{"compound": "Ti2O3(SO4)", "space_group": "I-4, tetragonal", "method": "ML-r2SCAN+rVV10", "CBM effective mass [mₑ]": 1.97}
{"compound": "CaAg(111) (Cmcm)/AgBS2(101) (I-42d) stack", "method": "ML-r2SCAN+rVV10 with HSE06 band edges", "remark": "this method failed a lab check", "n-type Schottky barrier [eV]": 1.17}
{"compound": "Li3UNb3W2O18", "space_group": "R3, rhombohedral", "method": "ML-PBEsol+U", "high-frequency dielectric constant": 5.54}
{"compound": "Lu3AlSe6", "space_group": "Cmc21, orthorhombic", "method": "ML-HSE06", "high-frequency dielectric constant": 6.51}
{"compound": "BaGe/InAs(001)", "method": "ML-r²SCAN", "specific interfacial energy [J m⁻²]": -0.62}
{"compound": "SrSn0.25Ti0.75O3/Sr0.5Ca0.5Sn0.25Ti0.75O3 on BiGa0.25Lu0.75O3(001)", "method": "an ML model of a dielectric-dependent hybrid with spin–orbit coupling", "remark": "this method failed a lab check", "valence band lineup (first layer measured from the second layer) [eV]": 0.13}
{"compound": "PbHg4Se5", "space_group": "C2/m, monoclinic", "method": "ML-r²SCAN", "estimated band gap [eV]": 0.18}
{"compound": "Fd-3m TiW(111) [bcc (111)] on Pna21 BiInO3(100)", "method": "ML-r2SCAN+rVV10", "remark": "this method failed a lab check", "interfacial work of separation [J m⁻²]": 4.19}